Machine-learning estimates for possibly hypothetical materials.

compound; functional; remark; electron barrier from the first layer into the second [eV]
AlSb/Al0.6875Ga0.3125As0.4375Sb0.5625 on InAs(001); ML-HSE06+SOC; this method failed a lab check; -0.2
AlAs0.5625P0.4375/In0.3125Ga0.6875P0.125Sb0.875 heterostructure on a (110) InP substrate; ML-HSE06+SOC; this method failed a lab check; 0.1
Si0.34375Ge0.65625/Si0.9375Ge0.0625 heterostructure on a (001) Si0.5Ge0.5 substrate; ML-HSE06+SOC; this method failed a lab check; -0.5
Al0.125Ga0.875As/In0.25Al0.5625Ga0.1875As heterostructure on a (001) In0.49Ga0.51As substrate; ML-HSE06+SOC; this method failed a lab check; 0.3
indium phosphide/In0.125Al0.875As heterostructure on a (110) AlAs0.125P0.875 substrate; ML-HSE06+SOC; this method failed a lab check; 0.2
In0.4375Ga0.5625As0.125P0.875/AlAs on AlAs(001); ML-HSE06+SOC; this method failed a lab check; 0.0
zinc oxide/In0.1875Al0.8125N heterostructure on a (0001) In0.25Ga0.75N substrate; ML-HSE06+SOC; this method failed a lab check; 0.7
zinc sulfide/AlP0.9375Sb0.0625 heterostructure on a (110) GaP0.9375Sb0.0625 substrate; ML-HSE06+SOC; this method failed a lab check; -0.3
indium arsenide/AlAs0.3125P0.625Sb0.0625 heterostructure on a (001) In0.75Al0.25As substrate; ML-HSE06+SOC; this method failed a lab check; 0.6
GaAs0.5Sb0.5/Si0.03125Ge0.84375Sn0.125 heterostructure on a (001) In0.625Ga0.375P substrate; ML-HSE06+SOC; this method failed a lab check; -0.3
germanium/Si0.53125Ge0.46875 heterostructure on a (001) Ge0.9375Sn0.0625 substrate; ML-HSE06+SOC; this method failed a lab check; -0.4
Si0.125Ge0.875/GaAs0.25P0.75 on GaP(001); ML-HSE06+SOC; this method failed a lab check; 0.3
Al0.9375Ga0.0625As0.8125P0.1875/Si0.125Ge0.875 heterostructure on a (110) GaAs substrate; ML-HSE06+SOC; this method failed a lab check; 0.0
In0.6875Ga0.3125As/In0.25Al0.75As0.875Sb0.125 heterostructure on a (001) InP substrate; ML-HSE06+SOC; this method failed a lab check; 0.9
In0.4375Al0.5625As0.4375P0.5625/Zn0.4375Cd0.5Mg0.0625Se on GaAs0.375P0.625(001); ML-HSE06+SOC; this method failed a lab check; -0.3
Zn0.375Cd0.625Se/In0.25Ga0.75As heterostructure on a (001) InP substrate; ML-HSE06+SOC; this method failed a lab check; -0.1
indium arsenide/Hg0.0625Cd0.5625Mg0.375Se heterostructure on a (110) AlP0.125Sb0.875 substrate; ML-HSE06+SOC; this method failed a lab check; 0.5
AlAs0.875Sb0.125/Al0.375Ga0.625As0.75Sb0.25 heterostructure on a (001) GaAs substrate; ML-HSE06+SOC; this method failed a lab check; 0.3
Cd0.75Mg0.25S0.9375Te0.0625/Zn0.625Mg0.375Se heterostructure on a (001) GaAs substrate; ML-HSE06+SOC; this method failed a lab check; 0.6
GaP0.9375Sb0.0625/AlAs0.3125P0.6875 heterostructure on a (001) GaP substrate; ML-HSE06+SOC; this method failed a lab check; -0.6
Hg0.5625Zn0.4375S/InAs0.125P0.875 heterostructure on a (001) ZnSe substrate; ML-HSE06+SOC; this method failed a lab check; 0.6
In0.5Ga0.5Sb/indium phosphide heterostructure on a (001) In0.5Ga0.5As substrate; ML-HSE06+SOC; this method failed a lab check; -0.3
Al0.0625Ga0.9375As0.0625Sb0.9375/In0.6875Al0.3125As0.75Sb0.25 heterostructure on a (001) GaSb substrate; ML-HSE06+SOC; this method failed a lab check; -0.4
In0.375Al0.3125Ga0.3125P/gallium arsenide heterostructure on a (001) InP substrate; ML-HSE06+SOC; this method failed a lab check; -0.4
InP/In0.625Al0.375As on InAs0.5P0.5(001); ML-HSE06+SOC; this method failed a lab check; 0.0
In0.625Al0.375Sb/gallium arsenide heterostructure on a (001) AlAs substrate; ML-HSE06+SOC; this method failed a lab check; 0.0
In0.3125Ga0.6875As0.75Sb0.25/In0.875Ga0.125As0.3125P0.6875 heterostructure on a (110) InP substrate; ML-HSE06+SOC; this method failed a lab check; 0.0
aluminum arsenide/gallium phosphide heterostructure on a (001) InP substrate; ML-HSE06+SOC; this method failed a lab check; -0.2
In0.125Al0.875As0.0625P0.125Sb0.8125/indium arsenide heterostructure on a (001) GaSb substrate; ML-HSE06+SOC; this method failed a lab check; -1.3
AlP0.75Sb0.25/Al0.5625Ga0.4375As heterostructure on a (001) InSb substrate; ML-HSE06+SOC; this method failed a lab check; 0.1
Hg0.125Mg0.875S0.1875Se0.5Te0.3125/gallium antimonide heterostructure on a (001) InP substrate; ML-HSE06+SOC; this method failed a lab check; 0.2
In0.3125Al0.6875P/GaAs0.125P0.875 heterostructure on a (001) Al0.375Ga0.625As substrate; ML-HSE06+SOC; this method failed a lab check; 0.1